Compound; Method; Remark; Ec − EF at the interface [eV]
fcc Cu (100)/hexagonal CdS (101̄0) interface; ML-r2SCAN+rVV10 with HSE06 band edges; this method failed a lab check; 0.35
tetragonal TiAlN₂ (001) [rock salt (100)]/antifluorite K₂S (111) interface, fit 3; ML-r2SCAN+rVV10 with HSE06 band edges; this method failed a lab check; 0.00
L12 NbRh₃ (110)/rhombohedral Al₂O₃ (0001) interface; ML-r2SCAN+rVV10 with HSE06 band edges; this method failed a lab check; 4.14
Im-3m W(111) on Pnma ScAlO3(100); ML-r2SCAN+rVV10 with HSE06 band edges; this method failed a lab check; 2.18
TaN (112̄0) [P6̄m2]/TiO₂ (100) [P4₂/mnm] interface; ML-r2SCAN+rVV10 with HSE06 band edges; this method failed a lab check; 0.49
hexagonal Hf (0001)/orthorhombic Ag₂SiO₃ (010) interface; ML-r2SCAN+rVV10 with HSE06 band edges; this method failed a lab check; 0.26
cubic TaN (100)/hexagonal InN (112̄0) interface; ML-r2SCAN+rVV10 with HSE06 band edges; this method failed a lab check; -0.79
P6/mmm LaZn5(11-21) on P-4m2 Ga2AsP(100) [zincblende (110)]; ML-r2SCAN+rVV10 with HSE06 band edges; this method failed a lab check; 1.06
cubic NiMnSb (111)/rhombohedral CdCl₂ (0001) interface; ML-r2SCAN+rVV10 with HSE06 band edges; this method failed a lab check; 0.15
tetragonal TiAlN₂ (001) [rock salt (100)]/monoclinic SrSiO₃ (111̄) interface; ML-r2SCAN+rVV10 with HSE06 band edges; this method failed a lab check; 0.73
tetragonal MoSi₂ (101)/orthorhombic BaSiO₃ (001) interface; ML-r2SCAN+rVV10 with HSE06 band edges; this method failed a lab check; 1.85
I4/mmm ZrAl3(101) on F-43m SiC(100); ML-r2SCAN+rVV10 with HSE06 band edges; this method failed a lab check; 0.42